Estimates for ideal, clean interfaces

[ML-estimated r²SCAN+rVV10] hafnium disulfide (0001) covered by cobalt monogermanide (100) (remark: this method failed a lab check: work of separation): interface separation energy = 0.62 J m⁻²